Surrogate-model predictions

Compound & Symmetry & Case & Theory & Remark & (0/1-) charge transition level above the VBM [eV] \\
\hline
monoclinic HfO2 & P21/c & Al on Hf's site next to Be on Hf's site & surrogate HSE & shallow levels aren't counted & 1.17 \\